We used a machine-learned model to estimate what the named method would give for every value below; these are not calculations or measurements. Some random noise has been added.

[surrogate HSE06] The association energy (energy released on pairing, with all species neutral) for a pair of adjacent defects in germanium comprising Zn occupying one Ge site and a single vacancy is 1.0 eV.
The relaxed film-substrate work of separation that surrogate r2SCAN+rVV10 assigns to Sb(0001) on fluorite-type SrF2(111) with C at a coverage of 3/4 ML where the two meet (remark: this method failed a lab check: a work of adhesion's change between two substrates) is about 0.2 J/m2.
Result for a single Be atom replacing Si at the buried interface of Nb3Ge-covered SiGe(110) (remark: an idealized interface), surrogate r2SCAN level, interfacial segregation energy: -1.65 eV.
Within the surrogate r2SCAN approximation, the minimum segregation energy (interface minus semiconductor interior, at the most favourable site) for the Mo3Si/Si(111) interface with the Ru interstitial (remark: an idealized interface) takes the value -1.78 eV.
With exchange and correlation described by surrogate r2SCAN+rVV10, the interfacial work of separation for a film of Ni(001) on rock salt-type TaN(001) with 1.0e15 atoms/cm² of F at the interface (remark: this method has passed no lab check, and failed one on pairs that react) is 0.4 J/m².
The surrogate HSE06 value of the pair binding strength (energy by which the neutral pair lies below its separate neutral constituents) for Ti at a site normally held by Ge directly beside a substitutional Sr atom in germanium is 2.2 eV.
As for the first-neighbour pair formed by the Ta interstitial and one Ti atom in an interstitial position in Y2O3, the complex binding energy (sum of the two neutral formation energies minus that of the neutral pair) with surrogate HSE06 comes out at 0.92 eV.
With exchange and correlation described by surrogate HSE06, the binding energy (cost of moving the two defects far apart, all species neutral) for a pair of adjacent defects in silicon comprising a single Sr atom replacing Si and the Fe-on-Si substitution is 1.5 eV.
Within the surrogate HSE06 approximation, the pair stabilization energy (energy saved by combining two neutral defects into a neutral complex) for zinc-blende BAs with the Bi_As substitutional defect sitting right next to one Al atom in place of a host B atom takes the value -0.35 eV.
If you need the defect-defect binding energy for the nearest-neighbour configuration of the Cr-on-Ti substitution and Y on the Ti sublattice in SrTiO3 (remark: all defects neutral), surrogate HSE06 gives 0.7 eV.
Next is Cu on the Si sublattice and Au at a site normally held by Ge side by side in SiGe, ordered as zinc blende (the real alloy is random) (remark: all defects neutral), where surrogate HSE06 puts the defect-pair binding energy at 0.96 eV.
Question: For La at a site normally held by Ga directly beside interstitial Zr in zinc-blende GaAs, what is the pair binding energy (neutral charge states, negative if unbound) in surrogate HSE06? Answer: 1.6 eV.
The table lists the surrogate HSE06 pairing energy (isolated neutral defects minus neutral pair, positive if bound) for a pair of adjacent defects in SrTiO3 comprising C occupying one O site and substitutional Re on the Sr site as 5.0 eV.
The defect-pair binding energy (all species neutral, positive for attraction) obtained with surrogate HSE06 for a substitutional C atom and the Al_Ge substitutional defect in adjacent positions in the Ge lattice is about 0.6 eV.
